{"formula": "largely disordered NiPb on amorphous Al2O3 with 7 O/nm² between them", "xc": "ML-DFT-r2SCAN", "remark": "a learned potential made the glass", "unrelaxed work of separation [J/m²]": 1.7}
{"formula": "interface between NiSc and a-HfO2, with 2 interfacial O atoms per nm²", "xc": "ML-DFT-r2SCAN", "remark": "a learned potential made the glass", "unrelaxed work of separation [J/m²]": 3.8}
{"formula": "Zr3Y on amorphous HfO2 with 4.5 O/nm² between them", "xc": "ML-DFT-r2SCAN", "remark": "a learned potential made the glass", "unrelaxed work of separation [J/m²]": 3.7}
{"formula": "interface between V3Sn and a-HfSiO4", "xc": "ML-DFT-r2SCAN", "remark": "a learned potential made the glass", "unrelaxed work of separation [J/m²]": 0.6}
{"formula": "interface between Ca3Al and a-SiO2", "xc": "ML-DFT-r2SCAN", "remark": "a learned potential made the glass", "unrelaxed work of separation [J/m²]": 2.9}
{"formula": "interface between crystalline MoPd and a-ZrO2", "xc": "ML-DFT-r2SCAN", "remark": "a learned potential made the glass", "unrelaxed work of separation [J/m²]": 2.4}
{"formula": "Nb3Ta on amorphous ZrO2", "xc": "ML-DFT-r2SCAN", "remark": "a learned potential made the glass", "unrelaxed work of separation [J/m²]": 3.5}
{"formula": "interface between Ga3Cu and a-HfO2", "xc": "ML-DFT-r2SCAN", "remark": "a learned potential made the glass", "unrelaxed work of separation [J/m²]": 0.8}
{"formula": "Fe3Os on amorphous ZrO2", "xc": "ML-DFT-r2SCAN", "remark": "a learned potential made the glass", "unrelaxed work of separation [J/m²]": 2.4}
{"formula": "interface between crystalline W3Ag and a-ZrO2", "xc": "ML-DFT-r2SCAN", "remark": "a learned potential made the glass", "unrelaxed work of separation [J/m²]": 2.7}
{"formula": "interface between Zn3Si and a-HfSiO4", "xc": "ML-DFT-r2SCAN", "remark": "a learned potential made the glass", "unrelaxed work of separation [J/m²]": 0.6}
{"formula": "interface between HfNi and a-HfO2", "xc": "ML-DFT-r2SCAN", "remark": "a learned potential made the glass", "unrelaxed work of separation [J/m²]": 3.5}
{"formula": "W3Ta on amorphous SiO2", "xc": "ML-DFT-r2SCAN", "remark": "a learned potential made the glass", "unrelaxed work of separation [J/m²]": 2.1}
{"formula": "Mg3Al on amorphous HfSiO4", "xc": "ML-DFT-r2SCAN", "remark": "a learned potential made the glass", "unrelaxed work of separation [J/m²]": 1.4}
{"formula": "interface between crystalline TaZr and a-ZrO2, with 4.5 interfacial O atoms per nm²", "xc": "ML-DFT-r2SCAN", "remark": "a learned potential made the glass", "unrelaxed work of separation [J/m²]": 3.6}
{"formula": "largely disordered Zr3Sr on amorphous ZrO2", "xc": "ML-DFT-r2SCAN", "remark": "a learned potential made the glass", "unrelaxed work of separation [J/m²]": 4.2}